{"compound": "β-Ga2O3/β-Ga1.75Al0.25O3 on β-Al0.5Ga1.5O3(001)", "method": "an ML model of a dielectric-dependent hybrid with spin–orbit coupling", "remark": "this method failed a lab check", "VBO (β-Ga2O3 relative to β-Al0.25Ga1.75O3) [eV]": 0.00}
{"compound": "BiGaO3/SrHfO3 on SrHfO3(001)", "method": "an ML model of a dielectric-dependent hybrid with spin–orbit coupling", "remark": "this method failed a lab check", "VBO (BiGaO3 relative to SrHfO3) [eV]": 1.28}
{"compound": "BaGe0.25Ti0.75O3/KSb0.5Nb0.5O3 on PbHf0.5Ti0.5O3(001)", "method": "an ML model of a dielectric-dependent hybrid with spin–orbit coupling", "remark": "this method failed a lab check", "VBO (BaTi0.75Ge0.25O3 relative to KNb0.5Sb0.5O3) [eV]": 0.44}
{"compound": "LaGa0.75Sc0.25O3/Sr0.5Pb0.5ZrO3 on K0.5Ag0.5TaO3(001)", "method": "an ML model of a dielectric-dependent hybrid with spin–orbit coupling", "remark": "this method failed a lab check", "VBO (LaGa0.75Sc0.25O3 relative to Sr0.5Pb0.5ZrO3) [eV]": -0.94}